Q: What does ML-r2SCAN on a learned potential's paths give for interstitial actinium (Ac_i) diffusion in Ac2Pm3AlNiO2 (space group P-4m2, no. 115) (path: the easiest)?
A: The migration energy barrier is 0.5 eV.

Q: What does ML-r2SCAN+U on a learned potential's paths give for interstitial oxygen (O_i) diffusion in MnZrTaO6 (space group P4_2nm, no. 102) (ion charge: -2, path: the easiest)?
A: The migration energy barrier is 0.9 eV.

Q: What does ML-HSE06 on a learned potential's paths give for zinc vacancy hopping in Ti2V2Zn6Si3O18 (space group R-3, no. 148) (ion charge: 2, path: the easiest)?
A: The migration energy barrier is 0.9 eV.

Q: What does ML-HSE06 on a learned potential's paths give for Ra migration by the vacancy mechanism in RaTiO3 (space group R3m) (charge: 2, path: the easiest)?
A: The migration energy barrier is 3.9 eV.